Learned estimates of DFT results for real and hypothetical materials (not first-principles results)

Compound & Space group & Functional & Conduction-band effective mass [m_e] \\
\hline
K4SmI3O12 & P-1 & ML-DFT (r2SCAN) & 1.32 \\